Neural-network predictions for possibly hypothetical materials

We ran ML-r2SCAN on potassium sodium chromium fluoride (KNa₁₁Cr₄F₂₄) (P1, no. 1) (remark: without LO-TO splitting) and found that its top zone-centre optical mode is 588 cm-1.
We ran ML-r²SCAN+U on Fe₆V₂Al₃PO₁₈ (C2/m, no. 12) (remark: without LO-TO splitting) and found that its top zone-centre optical mode is 944 cm-1.
When zinc cobalt oxide (Zn₃CoO₄) (Pmn2₁, no. 31) is calculated with ML-PBEsol+U (remark: without LO-TO splitting), the top zone-centre optical mode is 550 cm-1.
When FeV5(PO4)6 (P1) is calculated with ML-r²SCAN+U (remark: without LO-TO splitting), the top zone-centre optical mode is 1188 cm-1.